Estimated by a model fitted to DFT

1. cubic YRh2(111) on trigonal SrMg2Sb2(0001): surrogate r2SCAN+rVV10 (remark: this method failed a lab check: work of separation) work of separation 2.3 J/m²
2. cubic Cu(110) on cubic V3Ge(100): surrogate r2SCAN+rVV10 work of separation 3.57 J/m²
3. cubic LaSn3(110) on monoclinic TaSe3(001): surrogate r2SCAN+rVV10 work of separation 1.11 J/m²
4. orthorhombic Pd7Se4(010) on hexagonal ZrNi3(10-10): surrogate r2SCAN+rVV10 work of separation 3.12 J/m²
5. Cmce Bi2TeO6(010) on R-3c NdAlO3(01-12): surrogate r2SCAN+rVV10 work of separation 2.07 J/m²
6. I41/a ZrGeO4(112) on P-31m InSiTe3(0001): surrogate r2SCAN+rVV10 work of separation 0.35 J/m²
7. cubic CoSi(100) on cubic Sc3InN(110): surrogate r2SCAN+rVV10 work of separation 2.84 J/m²
8. W(111) [Im-3m] on orthorhombic ZrPtGe(001): surrogate r2SCAN+rVV10 work of separation 4.21 J/m²
9. cubic TiRe(110) on rhombohedral RbNdSe2(0001): surrogate r2SCAN+rVV10 (remark: this method failed a lab check: work of separation) work of separation 0.49 J/m²
10. cubic LaSn3(110) on cubic SrTiO3(110): surrogate r2SCAN+rVV10 (remark: this method failed a lab check: work of separation) work of separation 1.21 J/m²
11. orthorhombic ZrSi(001) on cubic Bi2Ru2O7(110): surrogate r2SCAN+rVV10 work of separation 3.84 J/m²
12. R-3m RbSmO2(0001) on Pm-3m CsBr(110): surrogate r2SCAN+rVV10 work of separation 0.2 J/m²
13. tetragonal FePt(001) on cubic MgIn2S4(100): surrogate r2SCAN+rVV10 (remark: this method failed a lab check: work of separation) work of separation 2.07 J/m²
14. cubic Y2C3(110) on hexagonal SrPd5(10-10): surrogate r2SCAN+rVV10 work of separation 3.64 J/m²
15. tetragonal Ba3TiS5(001) on tetragonal SnO(001): surrogate r2SCAN+rVV10 work of separation 0.48 J/m²
16. Pm-3m ZrIr3(100) on Fm-3m Au(110): surrogate r2SCAN+rVV10 work of separation 3.88 J/m²
17. W(110) on MoC(10−10) (tungsten carbide structure): surrogate r2SCAN+rVV10 (remark: this method has passed no lab check, and failed one on pairs that react) work of separation 6.11 J/m²
18. tetragonal Pd4Se(001) on orthorhombic HfGe2(010): surrogate r2SCAN+rVV10 work of separation 3.88 J/m²
19. orthorhombic RuGa2(010) on trigonal MgI2(0001): surrogate r2SCAN+rVV10 work of separation 0.27 J/m²
20. rhombohedral RbLaS2(10-14) on orthorhombic AlInN2(100) [wurtzite (11-20)]: surrogate r2SCAN+rVV10 work of separation 0.81 J/m²
21. tetragonal CsAgO(110) on tetragonal HfO2(101): surrogate r2SCAN+rVV10 work of separation 0.51 J/m²
22. F-43m NbFeSb(110) on I-42m Cu2CdSiTe4(110): surrogate r2SCAN+rVV10 work of separation 1.63 J/m²
23. cubic ScRh3(100) on hexagonal MnAs(10-10): surrogate r2SCAN+rVV10 work of separation 3.27 J/m²
24. P6/mmm HfB2(10-11) on R-3m Ti5Al2C3(0001): surrogate r2SCAN+rVV10 work of separation 4.17 J/m²